Estimates, from a fitted model

# ML-estimated highest optical phonon frequency [cm⁻¹]
RbNaPdC2: 1857
HoSeF: 343
ErGa12: 239
KHoSe2: 186
AuGeTe: 189
RbNC2: 2478
MoZn3: 258
Co2PHO5: 2622
Er3Sc5O12 (Ia-3d): 706
Cd3MoN4: 856
SrPPt2.85Pd0.15: 358
CrAgP2Se0.48S5.52: 636
Ag1.25Rb0.75WO4: 925
Ca0.15Cu2.85N: 621
CuSi2H2O6: 2438
Cs2Hf0.992Mn0.008Cl6: 324
Zn2SiS4: 537
EuRu2: 236
Rb5Pb3Br15: 184
NaAl2COF7: 1268
Ru0.3Mn0.7Se2: 274
NbGeC: 579
Ge2Rb6O7: 728
RbNiP: 450
Cs3Li3In2S6: 404
HoZnAsSe: 232
Eu2AlInSb6Zn4: 258
AsFO4Si: 1084
RbAgBr3: 181
RbGdF4: 391
Fe3CaTa2O9: 802
Cs2PdBr4: 240